Values estimated by a neural network.

ML-r2SCAN meta-GGA run on BiYTeSe6 (space group F-43m) finished: shear modulus of elasticity = 10.1 GPa
ML-r2SCAN meta-GGA run on LuMgScHfO6 (space group P21) finished: shear modulus of elasticity = 89 GPa
ML-r²SCAN+rVV10 run on KIrSb4 (space group Pnma) finished: bulk modulus B_0 = 49.7 GPa
ML-r2SCAN meta-GGA run on Li3Al4AsS6 (space group R3) finished: optical dielectric constant calculated with r2SCAN = 4.47
ML-r²SCAN with HSE06 band edges run on HfTiO4 (space group P-1), Mg on Ti's site (remark: further charges may be stable) finished: transition level ε(0/-) measured from the VBM = 1.07 eV
ML-HSE06 hybrid DFT run on SrW2TeO9 (space group P21), antisite W on the Te sublattice (remark: further charges may be stable) finished: transition level ε(+/0) measured from the VBM = 3.62 eV
ML-r2SCAN meta-GGA run on Fe–B–P metallic glass (80 at.% Fe, 15 at.% B and 5 at.% P) (remark: a learned potential made the glass; the modulus is about 15% above a fully relaxed glass's) finished: elastic modulus (E) = 163 GPa
ML-r²SCAN+rVV10 run on Cu3Au (111) on a Ta-terminated Ta2N (0001) substrate (remark: this method failed a lab check) finished: ideal work of separation (W_sep) = 4.28 J m-2
ML-r2SCAN meta-GGA run on a-SiNbGeOx (Si:Nb:Ge = 79:10:11) (remark: a learned potential made the glass) finished: static relative permittivity = 4.53
ML-r²SCAN+rVV10 run on cubic PtSn2 (111) on a hexagonal Co (0001) substrate (remark: this method failed a lab check) finished: separation work = 2.16 J m-2
ML-r2SCAN meta-GGA run on Ho5Mg24 (space group I-43m) finished: formation energy per atom = -0.04 eV per atom
ML-HSE06 hybrid DFT run on CsTcO2F4 (space group Cm) finished: predicted bandgap = 4.35 eV
ML-r2SCAN meta-GGA run on RhIn3 (space group P42/mnm) finished: bulk resistivity at room temperature = 69 μΩ-cm
ML-r²SCAN with hybrid band edges run on a-Si2Ta2O9 deposited on 1L WS2 (remark: a learned potential made the glass; this method failed a lab check) finished: electron barrier height = 0.99 eV
ML-HSE06 + spin-orbit coupling run on In0.5625Al0.4375As0.5P0.5/InxAl1−xAs (x = 0.0625) heterojunction, pseudomorphic on InP(110) (remark: this method failed a lab check) finished: E_v(first layer) - E_v(second layer) = -0.03 eV
ML-r²SCAN+rVV10 run on C16H11N3O2 (space group P-1) finished: hole effective mass m_p* = 7.8 m_e